Estimates, from a fitted model

# ML-estimated Debye temperature [kelvins]; ML-estimated atomic volume [Å³]; ML-estimated enthalpy of formation [eV atom⁻¹]; ML-estimated melting point [kelvin]; ML-estimated thermal expansion coefficient [10⁻⁶/K]
Al1 La1 P1 | 349 23 -1.16 1846 12
I3 K1 Ni1 | 126 34 -0.84 842 31
La1 Mg1 Mn2 | 246 22 -0.07 1078 15
Si1 W2 | 403 14.3 -0.16 2520 7.1
Cu4 I1 Y1 (F-43m) | 243 18.1 -0.38 1263 16
HfNbZr0.5Sc0.5 | 216 21 -0.06 1779 7.4
Co15 H15 Ni2 | 577 6.7 0.00 1027 14
Cu1 In7 Y3 | 253 23 -0.52 1273 17
Ta3RuO6 | 393 11.5 -2.39 1972 5.7
Nb1 Ni2 Te1 | 216 15.3 -0.35 1473 13
Ce1 Ga1 Zn1 | 282 23 -0.55 1314 14
Al9 Fe2 Sr1 (P6/mmm) | 446 17.4 -0.27 1395 14
Cu3 O12 Ru4 Sr1 (Im-3) | 495 10.4 -1.29 1524 9
Ge7 Ti3 | 456 16.0 -0.45 1389 14
In2.64GeSe0.1S1.9 | 222 25 -0.48 932 13
As0.3PTiPt0.7 | 343 15.2 -1.00 1573 10
NdCu1.06P0.2As1.8 | 272 19.5 -0.90 1416 15
Ag1 Cu4 Ti1 | 325 13.3 -0.07 1241 14
Bi1 Ho1 P1 | 190 25 -0.97 1368 12
Ag1 La1 O2 | 250 19.3 -2.40 1956 4.5
Zr4Cu2O (Fd-3m) | 279 16.6 -0.98 1684 10
Li3 O6 V1 Zn2 | 490 11.0 -2.23 1309 12
La2Ge3P | 296 24 -0.93 1552 13
H4 Li1 O7 Sc3 | 570 9.6 -2.62 1333 12
Pt6W6C | 326 14.5 -0.21 2227 6.6
Cd1 Fe1 Yb4 | 159 28 -0.17 904 18
CrB1.6Te0.4 | 619 10.4 -0.35 2032 9
Hf1.4Ni2Sn1.6 | 317 16.8 -0.57 1633 11
BaCo2 | 169 21 0.14 1094 15
Ge2 Pt1 V1 | 298 15.3 -0.37 1290 12
Hf1 Zn1 | 276 18.1 -0.29 1555 11
Ba3Ga2As4 | 225 30 -1.00 1456 13